- interface of In0.125Al0.875As0.75P0.25 with Al0.25Ga0.75As0.375P0.625, strained to GaSb (110): ML-HSE06 + spin-orbit coupling (remark: this method failed a lab check) Ec(second layer) - Ec(first layer) -0.37 eV